Estimates for ideal, clean interfaces

ML-estimated r2SCAN+rVV10 run on film of orthorhombic BaCO3(100) on rhombohedral InF3(0001) finished: work of separation = 0.7 J/m²
ML-estimated r2SCAN+rVV10 run on P63/mmc Be(10-11) on Pnma Pt2Ge3(100) finished: work of separation = 2.9 J/m²
ML-estimated r2SCAN+rVV10 run on film of L12 Ni3Si(110) on tetragonal Mn2Au(110) finished: work of separation = 3.7 J/m²
ML-estimated r2SCAN+rVV10 run on CuAu(101)–N-ended MoN(11−20) interface (remark: this method has passed no lab check, and failed one on pairs that react) finished: work of separation = 1.6 J/m²
ML-estimated r2SCAN+rVV10 run on film of tetragonal LaOBr(001) on orthorhombic CaNb2O4(100) finished: work of separation = 0.6 J/m²
ML-estimated r2SCAN+rVV10 run on film of D03 Fe3Si(100) on tetragonal SrS2(001) (remark: this method failed a lab check: work of separation) finished: work of separation = 2.7 J/m²
ML-estimated r2SCAN+rVV10 run on Pa-3 MgTe2(100) on Fd-3m Ca2Ta2O7(100) finished: work of separation = 1 J/m²
ML-estimated r2SCAN+rVV10 run on film of hexagonal CrSi2(10-10) on cubic ZrO2(110) finished: work of separation = 2 J/m²
ML-estimated r2SCAN+rVV10 run on F-43m BP(110) on P213 RuSi(110) finished: work of separation = 2.8 J/m²
ML-estimated r2SCAN+rVV10 run on film of cubic Ir(111) on hexagonal Sm(0001) finished: work of separation = 4.4 J/m²
ML-estimated r2SCAN+rVV10 run on Fm-3m Pb(111) on Pmmn Cu3Ge(001) finished: work of separation = 1.6 J/m²
ML-estimated r2SCAN+rVV10 run on V(110)–Ti-ended Ti3SiC2(0001) interface (remark: this method has passed no lab check, and failed one on pairs that react) finished: work of separation = 4.4 J/m²
ML-estimated r2SCAN+rVV10 run on film of tetragonal CuAu(001) on tetragonal NdOBr(001) (remark: this method failed a lab check: work of separation) finished: work of separation = 0.6 J/m²
ML-estimated r2SCAN+rVV10 run on film of orthorhombic Nb5B6(010) on cubic ScAuSn(110) (remark: this method failed a lab check: work of separation) finished: work of separation = 3.3 J/m²
ML-estimated r2SCAN+rVV10 run on film of hexagonal Mg(10-11) on hexagonal Ti2AlC(0001) finished: work of separation = 2.6 J/m²
ML-estimated r2SCAN+rVV10 run on P42/mnm ZnF2(110) on Ibam Ba2ZnAs2(010) finished: work of separation = 0.9 J/m²
ML-estimated r2SCAN+rVV10 run on film of hexagonal TiSe(10-10) on orthorhombic CaTi2O4(021) finished: work of separation = 1.7 J/m²
ML-estimated r2SCAN+rVV10 run on film of body-centered cubic Mo(110) on rutile-type CoF2(110) (remark: this method failed a lab check: work of separation) finished: work of separation = 1.4 J/m²
ML-estimated r2SCAN+rVV10 run on film of tetragonal Ti4O5(001) on cubic NdSe(100) finished: work of separation = 1.5 J/m²
ML-estimated r2SCAN+rVV10 run on P-3m1 NiTe2(0001) on I41/amd Sn(100) finished: work of separation = 0.7 J/m²
ML-estimated r2SCAN+rVV10 run on film of cubic SrMg(100) on monoclinic MoO2(010) finished: work of separation = 2.4 J/m²
ML-estimated r2SCAN+rVV10 run on film of tetragonal NbAs(101) on cubic NaBr(100) (remark: this method failed a lab check: work of separation) finished: work of separation = 0.4 J/m²
ML-estimated r2SCAN+rVV10 run on film of body-centered cubic Mo(110) on rhombohedral MnTiO3(01-12) (remark: this method failed a lab check: work of separation) finished: work of separation = 2.2 J/m²
ML-estimated r2SCAN+rVV10 run on film of α-Co2Si(100) on hexagonal MoC(10-10) finished: work of separation = 5 J/m²
ML-estimated r2SCAN+rVV10 run on film of tetragonal CuAl2(101) on orthorhombic TcP3(100) (remark: this method failed a lab check: work of separation) finished: work of separation = 2 J/m²
ML-estimated r2SCAN+rVV10 run on film of cubic HfC(100) on tetragonal Cu2ZnSiTe4(001) (remark: this method failed a lab check: work of separation) finished: work of separation = 1 J/m²
ML-estimated r2SCAN+rVV10 run on film of trigonal MgAl2C2(0001) on rhombohedral Sr2NBr(0001) finished: work of separation = 0.3 J/m²
ML-estimated r2SCAN+rVV10 run on Pm-3m TbMg(100) on R-3m La2GeI2(0001) (remark: this method failed a lab check: work of separation) finished: work of separation = 0.9 J/m²
ML-estimated r2SCAN+rVV10 run on film of cubic Ca3SnO(110) on orthorhombic perovskite BaPbO3(121) finished: work of separation = 2.5 J/m²
ML-estimated r2SCAN+rVV10 run on film of antifluorite Ir2P(111) on cubic Nb3Sn(111) finished: work of separation = 4.6 J/m²
ML-estimated r2SCAN+rVV10 run on film of t-HfO2(001) on brownmillerite Ca2Al2O5(010) finished: work of separation = 2.1 J/m²
ML-estimated r2SCAN+rVV10 run on film of orthorhombic NiSi(011) on monoclinic MgV2O6(001) (remark: this method failed a lab check: work of separation) finished: work of separation = 1.1 J/m²